# Surrogate-model predictions (not calculations)

Er-Ni-Sn compound ErNiSn in Pnma, orthorhombic / ML-r2SCAN meta-GGA / enthalpy of formation -0.70 eV/atom
cubic perovskite-structured potassium tantalate (110) covered by titanium nitride (001) / ML-r2SCAN+rVV10 with HSE06 band edges / Schottky barrier to the conduction band -0.65 eV